Estimates for ideal, clean interfaces

When a film of NbPd3 (001) (I4/mmm) on ScB2 (0001) (P6/mmm) is calculated with ML-r2SCAN+rVV10, the interface separation energy is 5.7 J/m^2.
We ran ML-r2SCAN+rVV10 on a film of YbPd (110) (Pm-3m) on AlGaAs2 (001) (P-4m2) [zincblende (100)] (remark: this method failed a lab check: work of separation) and found that its interface separation energy is 1.9 J/m^2.
We ran ML-r2SCAN+rVV10 on C2/m CoGe(100) on Pbca ZnSb(001) (remark: this method failed a lab check: work of separation) and found that its interface separation energy is 1.4 J/m^2.
When a film of VIr3 (110) (Pm-3m) on YTaO4 (010) (P2/c) is calculated with ML-r2SCAN+rVV10 (remark: this method failed a lab check: work of separation), the interface separation energy is 1.4 J/m^2.
We ran ML-r2SCAN+rVV10 on a film of SrZn2As2 (10-11) (P-3m1) on Sr2TiO4 (110) (I4/mmm) and found that its interface separation energy is 0.6 J/m^2.
When a film of Cu2SnTe3 (010) (Imm2) on Bi2Se3 (0001) (R-3m) is calculated with ML-r2SCAN+rVV10 (remark: this method failed a lab check: work of separation), the interface separation energy is 0.2 J/m^2.
When a film of LiOH (001) (P4/nmm) on BiI3 (01-12) (R-3) is calculated with ML-r2SCAN+rVV10, the interface separation energy is 0.2 J/m^2.
When a film of MnPt (110) (P4/mmm) on Zr5Te4 (100) (I4/m) is calculated with ML-r2SCAN+rVV10, the interface separation energy is 1.7 J/m^2.
We ran ML-r2SCAN+rVV10 on Cd(0001) on Si-ended Ti3SiC2(0001) (312 MAX structure) (remark: this method has passed no lab check, and failed one on pairs that react) and found that its work of interfacial separation per unit area is 1.5 J/m^2.
We ran ML-r2SCAN+rVV10 on a film of Ac (100) (Fm-3m) on GaAs (100) (F-43m) (remark: this method failed a lab check: work of separation) and found that its interface separation energy is 2.7 J/m^2.
We ran ML-r2SCAN+rVV10 on Pm-3m Ti3AlN(100) on Pm-3m LaB6(111) and found that its interface separation energy is 2.2 J/m^2.
We ran ML-r2SCAN+rVV10 on a film of Mo3Si (110) (Pm-3n) on Cu2GeTe3 (010) (Imm2) and found that its interface separation energy is 2.7 J/m^2.
We ran ML-r2SCAN+rVV10 on a film of SmSF (001) (P4/nmm) on Cu3NbS4 (100) (P-43m) and found that its interface separation energy is 0.7 J/m^2.
We ran ML-r2SCAN+rVV10 on a film of TaSe3 (10-1) (P21/m) on PdTe (0001) (P63/mmc) and found that its interface separation energy is 0.4 J/m^2.
We ran ML-r2SCAN+rVV10 on Al (001) deposited on Al-ended Ta2AlC (0001) (remark: this method has passed no lab check, and failed one on pairs that react) and found that its work of interfacial separation per unit area is 2.5 J/m^2.
We ran ML-r2SCAN+rVV10 on a film of Ir (111) (Fm-3m) on BeS (111)B (F-43m) (remark: this method failed a lab check: work of separation) and found that its interface separation energy is 1.9 J/m^2.